| formula | space group | case | method | remark | result |
|---|---|---|---|---|---|
| amorphous P13Ag87 | - | - | ML-r2SCAN with HSE06's shift | a learned potential made the glass; this method failed a lab check | estimated Tauc band gap 1.88 eV |
| Mg2Ge2O4(O2) | C2 | (101) face | ML-r2SCAN | - | specific surface energy 1.06 J/m² |
| amorphous Te41Si32Se27 | - | - | ML-r2SCAN+rVV10 | a learned potential made the glass | energy of formation -0.14 eV atom⁻¹ |
| Fm-3m PbS(110) on Pca21 HfO2(100) | - | - | ML-r2SCAN+rVV10 with HSE06 band edges | - | band offset VBM(PbS) − VBM(HfO2) 3.23 eV |
| CdIn3GeN5 | C2221 | - | an ML model of a calculation of effective masses (r2SCAN on HSE06's structure, without spin-orbit coupling) | - | average effective mass of holes 1.32 mₑ |
| Re5Al3 | P4/mmm | (103) face | ML-r2SCAN | - | workfunction 4.76 eV |
| Cmc21 Bi2SiO5(100) on Fm-3m SnF3(100) | - | - | ML-r2SCAN+rVV10 with HSE06 band edges | - | band offset VBM(Bi2SiO5) − VBM(SnF3) -0.46 eV |
| In2BiSe | I41/amd | - | ML-HSE06 | - | estimated band-gap energy 0.00 eV |
| Cs2HgSnSe4 | I-42m | - | ML-r2SCAN+rVV10 | - | hole eff. mass 1.41 mₑ |
| PaSi2Sb | Pmma | - | ML-r2SCAN+rVV10 | - | incompressibility 97 GPa |
| CdAlSbTe | R3m | N on Te's site, in the growth that favours it most | ML-r2SCAN+rVV10 with HSE06 band edges | further charges may be stable | defect formation energy E^f for a mid-gap Fermi level 3.20 eV |
| YRhZn | Cmcm | (011) face | ML-r2SCAN | - | specific surface energy 1.32 J/m² |
| Ca2PI | R-3m | (0001) face | ML-r2SCAN | - | valence band maximum below the vacuum level 5.18 eV |
| AgZn2AlSe4 | I-42m | silver vacancy diffusion, ion charge: 1, path: the easiest | ML-HSE06 on a learned potential's paths | - | activation energy for migration 1.18 eV |
| Sr3InSn3 | C2/m | - | ML-r2SCAN | - | estimated band-gap energy 0.00 eV |
| Fm-3m LiCl(100) on P4/nmm Bi2OS2(001) | - | - | ML-r2SCAN+rVV10 | this method failed a lab check | work of interfacial separation 0.33 J/m² |
| cadmium selenide (CdSe) | P42/mnm | - | ML-r2SCAN+rVV10 | - | estimated band-gap energy 1.22 eV |
| NaLi2ScC3O9 | Ama2 | - | ML-r2SCAN | - | hole eff. mass 3.9 mₑ |
| Sc3Au4Zn2 | P63/mmc | (10-13) surface | ML-r2SCAN | - | workfunction 3.77 eV |
| BiOI monolayer contacted by TaSe2 | - | - | ML-r2SCAN+rVV10 with HSE06 band edges | this method failed a lab check | Schottky barrier Φ_n 0.76 eV |
| ZrNi2Si2 on GaN(10-10) | - | - | ML-r2SCAN | - | interface energy E_int 1.35 J/m² |
| Zn8Fe3Ir5Pt6 | P-31m | - | ML-r2SCAN | - | estimated band-gap energy 0.00 eV |
| Hf5SiSbN2 | P63/mcm | - | ML-r2SCAN | - | modulus of rigidity (G) 80 GPa |
| Hf5Sc9N9 | P63/mcm | (11-22) face | ML-r2SCAN | - | workfunction 3.14 eV |
| Cd3Ni/a-HfO2 interface | - | - | ML-r2SCAN | a learned potential made the glass; this method failed a lab check | EWF 3.82 eV |
| amorphous Si53Al33La14 oxide | - | - | ML-r2SCAN | a learned potential made the glass | ΔE_f -3.10 eV atom⁻¹ |
| K2TiSn2 | C2/m | - | ML-r2SCAN | - | E_f -0.26 eV atom⁻¹ |
| C3H8N10O | P-1 | - | ML-r2SCAN | - | total (electronic + ionic) dielectric constant 4.34 |
| Zn2SnGeAs4 | I-4 | - | ML-r2SCANh | without LO-TO splitting | maximum zone-center phonon frequency (no LO-TO splitting) 266 cm⁻¹ |
| amorphous SiO2/HfO2 interface modified by an oxide layer of 50 at.% C and 50 at.% Sm on a cation basis | - | - | ML-r2SCAN | a learned potential made the glass; this method failed a lab check; the HfO2 is largely crystalline | threshold voltage shift -0.479 V |
| Na2Si6O13 | C2/m | neutral oxygen vacancy defect, oxygen-rich environment | ML-r2SCAN | - | ΔE_f 5.58 eV |
| Co4SeS7 | P63mc | - | ML-HSE06 | - | estimated band-gap energy 0.00 eV |